These calculated values have been blurred a little, so none is exact

crystal, case, functional, remark, transition level above valence band (+1/-1) [eV]
α-Al2O3, (Ga_Al + Cu_i) complex, approximate hybrid DFT (HSE06), the host may rearrange around Ga_Al–Cu_i(-1), 6.3